Task: estimate the ML-r²SCAN+rVV10 result for ordered Ca₄Cd₀.₅Hg₀.₅Cl₈ in I4/mcm, #140.
Answer: conduction-band effective mass 1.66 mₑ

Q: What does ML-r²SCAN+U give for Sr₂YMnO₅ in Fdd2, #43?
A: The conduction-band effective mass is 2.17 mₑ.

Task: estimate the ML-r2SCAN result for ScAlTiO₅ in Cc, #9.
Answer: conduction-band effective mass 3.1 mₑ

Q: What does ML-r2SCAN give for ZnHgH8N2Cl6 in P1?
A: The conduction-band effective mass is 0.61 mₑ.

Task: estimate the ML-r²SCAN+rVV10 result for (NH₄)₄As₄Sr₈·2H₂O in Pbam, #55.
Answer: conduction-band effective mass 0.48 mₑ

Q: What does ML-r2SCAN give for NaHoAg₆P₆S₇O₁₄ in P2₁/c, #14?
A: The conduction-band effective mass is 0.79 mₑ.

Task: estimate the ML-r2SCAN result for Ca₂SiS₈O₂₈ in P2₁/c, #14.
Answer: conduction-band effective mass 0.75 mₑ

Task: estimate the ML-r2SCAN result for sodium hexafluoroindate in R3̄, #148.
Answer: conduction-band effective mass 0.64 mₑ

Task: estimate the ML-r2SCAN result for pyrochlore Sm₂Pt₂O₇.
Answer: conduction-band effective mass 1.04 mₑ

Task: estimate the ML-r2SCAN result for BaBePH in Pm.
Answer: conduction-band effective mass 0.57 mₑ

Task: estimate the ML-r²SCAN+U result for manganese tungstate in Cm, #8.
Answer: conduction-band effective mass 2.43 mₑ

Q: What does ML-r²SCAN+rVV10 give for Rb₂Nb₃O₅Cl₇ in C2/c, #15?
A: The conduction-band effective mass is 6.8 mₑ.

Q: What does ML-r²SCAN+rVV10 give for K3CdGa6Ag3I2Cl24 in P21/c?
A: The conduction-band effective mass is 0.52 mₑ.

Task: estimate the ML-r2SCAN result for CaAgAsO₄ in Cmcm, #63.
Answer: conduction-band effective mass 0.40 mₑ

Q: What does ML-r2SCAN give for Ca₂Zn₃As₂O₂ in I4/mmm, #139?
A: The conduction-band effective mass is 0.247 mₑ.

Q: What does ML-r²SCAN+rVV10 give for Sr₂YGaSe₅ in Cmc2₁, #36?
A: The conduction-band effective mass is 0.28 mₑ.

Q: What does ML-r²SCAN+rVV10 give for Tl₃InHgTe₄ in R3m, #160?
A: The conduction-band effective mass is 0.29 mₑ.

Q: What does ML-r2SCAN give for rubidium tetracyanoborate in Fd3̄m, #227?
A: The conduction-band effective mass is 7.0 mₑ.

Task: estimate the ML-r²SCAN+U result for MgCoO2 in R-3m.
Answer: conduction-band effective mass 9.6 mₑ

Q: What does ML-r²SCAN+rVV10 give for ordered AgIn₀.₅Al₀.₅Te₂ in I4̄, #82?
A: The conduction-band effective mass is 0.117 mₑ.

Q: What does ML-HSE06 with spin-orbit coupling where it matters, over all directions give for Ta₂NbAsHO₈F in C2/c, #15?
A: The conduction-band effective mass is 1.64 mₑ.

Task: estimate the ML-r²SCAN+rVV10 result for Si2GeSe6 in P21/c.
Answer: conduction-band effective mass 0.84 mₑ

Q: What does ML-r2SCAN give for TlCoMo₂O₈ in P3̄m1, #164?
A: The conduction-band effective mass is 7.1 mₑ.

Task: estimate the ML-r2SCAN result for LiGaF₄ in Pbcn, #60.
Answer: conduction-band effective mass 0.62 mₑ

Q: What does ML-r2SCAN give for Rb4Mg2Al2Ag3F17 in P3m1?
A: The conduction-band effective mass is 0.65 mₑ.

Q: What does ML-r²SCAN+rVV10 give for lead phosphate in C2/c, #15?
A: The conduction-band effective mass is 0.76 mₑ.

Q: What does ML-r²SCAN+U give for La4Co3AlO12 in P-1?
A: The conduction-band effective mass is 1.30 mₑ.

Task: estimate the ML-r²SCAN+rVV10 result for Y₆OsI₁₀ in P1̄, #2.
Answer: conduction-band effective mass 6.6 mₑ

Q: What does ML-r2SCAN give for Ba₂TmNb₂PO₁₁ in Pnma, #62?
A: The conduction-band effective mass is 2.44 mₑ.

Q: What does ML-r²SCAN+rVV10 give for LiY2CuSe4 in I4?
A: The conduction-band effective mass is 0.48 mₑ.

Task: estimate the ML-r2SCAN result for CaZr₁₅O₃₁ in P1, #1.
Answer: conduction-band effective mass 5.3 mₑ

Task: estimate the ML-r²SCAN+U result for Ca₂Mo₃O₈ in C2/m, #12.
Answer: conduction-band effective mass 6.3 mₑ